Crystal  Space group  Case  Functional  Remark  Result
AlCu<sub>3</sub>P<sub>2</sub>  #160  -  ML-r2SCAN+rVV10  -  ħω_p 1.89 eV
Ca(111)–rock salt-structured MgO(001) interface  -  -  ML-r2SCAN+rVV10  this method failed a lab check  interfacial cleavage energy 0.47 J m⁻²
Pd<sub>3</sub>P<sub>2</sub>S<sub>8</sub>  #164  H in an interstitial position  ML-HSE  further charges may be stable  transition level ε(+/0) measured from the VBM 1.89 eV
VSe<sub>2</sub> (100)  #216  -  ML-r2SCAN+rVV10  -  workfunction 5.53 eV
amorphous In51Ni49 oxide  -  -  ML-r2SCAN+rVV10  a learned potential made the glass  Young modulus 105 GPa
interface of Ga<sub>0.3125</sub>Al<sub>0.6875</sub>P with Ga<sub>0.125</sub>Al<sub>0.875</sub>P, strained to GaAs<sub>0.5</sub>P<sub>0.5</sub> (001)  -  -  ML-HSE06+SOC  this method failed a lab check  valence band lineup (first layer measured from the second layer) 0.12 eV
LiAl2O4H  R-3m  (12-32) surface, from the bulk band edges  ML-HSE  -  valence band maximum below the vacuum level 7.55 eV
Mn<sub>14</sub>Ti<sub>6</sub>TaHf  #166  -  ML-r²SCAN  -  estimated band-gap energy 0.00 eV
Ag₂BeSi₅O₁₂  P2₁, #4  v_O center  ML-HSE  further charges may be stable  transition level ε(0/-) measured from the VBM 3.76 eV
interface of CdS<sub>0.6875</sub>Se<sub>0.0625</sub>Te<sub>0.25</sub> with InP<sub>0.1875</sub>As<sub>0.8125</sub>, strained to InP (001)  -  -  ML-HSE06+SOC  this method failed a lab check  conduction band lineup (second layer measured from the first layer) -0.20 eV
P3121 GaPO4(0001) on R3c LiNbO3(11-20)  -  -  ML-r2SCAN+rVV10 with HSE06 band edges  -  valence band lineup (film measured from the substrate) -0.35 eV
Zn<sub>3</sub>Ni<sub>4</sub>V  #139  -  ML-r²SCAN  -  formation energy -0.21 eV/atom